Formula	Space group	Functional	Result
AgO₃SrY	P2₁/m	ML-r²SCAN	ωLO,max at Γ 627 1/cm
MgMo₂O₄	C2/c	ML-r2SCAN shifted to the HSE06 gap	Abbe number 11.3
Mo₇Ta	P4/mmm	ML-r²SCAN	cohesive energy 6.00 eV atom⁻¹
Mo₉Sc₆Sn₄Ta₉	P4/mmm	ML-r²SCAN	ρλ product along the best axis 14.5 ×10⁻¹⁶ Ω m²